Approximate values from a learned model for known or invented materials (not calculations):

AlGaN₂(0001̄) with a Nb₃Au₂ overlayer by ML-r2SCAN with HSE06 band edges (remark: this method failed a lab check) -> Schottky barrier to the conduction band 1.96 eV
GaN(101̄0) with a LaPd₃ overlayer by ML-r2SCAN with HSE06 band edges (remark: this method failed a lab check) -> Schottky barrier to the conduction band 1.10 eV
3C-SiC(001) with an Er₂Pt overlayer by ML-r2SCAN with HSE06 band edges (remark: this method failed a lab check; 4f levels left out) -> Schottky barrier to the conduction band 0.47 eV
V3Ge on AlN(000-1) by ML-r2SCAN with HSE06 band edges (remark: this method failed a lab check) -> Schottky barrier to the conduction band 2.33 eV
c-BN(110) with a Mo₂B overlayer by ML-r2SCAN with HSE06 band edges (remark: this method failed a lab check) -> Schottky barrier to the conduction band 2.95 eV
α-Ga₂O₃(0001) with a Cr₃Ge overlayer by ML-r2SCAN with HSE06 band edges (remark: this method failed a lab check) -> Schottky barrier to the conduction band 0.97 eV
AlP(001) with a ScRe₂ overlayer by ML-r2SCAN with HSE06 band edges (remark: this method failed a lab check) -> Schottky barrier to the conduction band 0.40 eV
BeTe(110) with a TiNi₂Ga overlayer by ML-r2SCAN with HSE06 band edges (remark: this method failed a lab check) -> Schottky barrier to the conduction band 1.64 eV
4H-SiC(0001) with a PdGa overlayer by ML-r2SCAN with HSE06 band edges (remark: this method failed a lab check) -> Schottky barrier to the conduction band 1.60 eV
AlGaN₂(101̄0) with a V₂C overlayer by ML-r2SCAN with HSE06 band edges (remark: this method failed a lab check) -> Schottky barrier to the conduction band 1.50 eV
GaP(001) with a V₃B₂ overlayer by ML-r2SCAN with HSE06 band edges (remark: this method failed a lab check) -> Schottky barrier to the conduction band 1.10 eV
Hf2Si on H-terminated diamond(001) by ML-r2SCAN with HSE06 band edges (remark: this method failed a lab check) -> Schottky barrier to the conduction band 4.75 eV
AlN(0001) with a Hf₂Cu overlayer by ML-r2SCAN with HSE06 band edges (remark: this method failed a lab check) -> Schottky barrier to the conduction band 2.92 eV
Nb3Ga2 on ZnO(000-1) by ML-r2SCAN with HSE06 band edges (remark: this method failed a lab check) -> Schottky barrier to the conduction band 0.20 eV
Si(001) with a LaZn₄ overlayer, with Ba segregated at the interface by ML-r2SCAN with HSE06 band edges (remark: this method failed a lab check) -> Schottky barrier to the conduction band 0.26 eV
GaAs(001) with a Ni₂In₃ overlayer by ML-r2SCAN with HSE06 band edges (remark: this method failed a lab check) -> Schottky barrier to the conduction band 0.68 eV
GaN(0001̄) with a Hf₅Sn₃ overlayer by ML-r2SCAN with HSE06 band edges (remark: this method failed a lab check) -> Schottky barrier to the conduction band 0.89 eV
AlGaN₂(0001̄) with a Ta₅Si₃ overlayer by ML-r2SCAN with HSE06 band edges (remark: this method failed a lab check) -> Schottky barrier to the conduction band 1.46 eV
O-terminated diamond(110) with a ZrNi overlayer by ML-r2SCAN with HSE06 band edges (remark: this method failed a lab check) -> Schottky barrier to the conduction band 3.41 eV
AlP(110) with an Y₃Si₅ overlayer by ML-r2SCAN with HSE06 band edges (remark: this method failed a lab check) -> Schottky barrier to the conduction band 0.61 eV
Si(001) with an YIn overlayer, with Ir segregated at the interface by ML-r2SCAN with HSE06 band edges (remark: this method failed a lab check) -> Schottky barrier to the conduction band 0.24 eV
4H-SiC(0001) with a Sc₃CoC₄ overlayer by ML-r2SCAN with HSE06 band edges (remark: this method failed a lab check) -> Schottky barrier to the conduction band 1.29 eV
InGaAs₂(001) with a HfPt₃ overlayer by ML-r2SCAN with HSE06 band edges (remark: this method failed a lab check) -> Schottky barrier to the conduction band 0.01 eV
diamond(001) with a LaGa₂ overlayer by ML-r2SCAN with HSE06 band edges (remark: this method failed a lab check) -> Schottky barrier to the conduction band 4.24 eV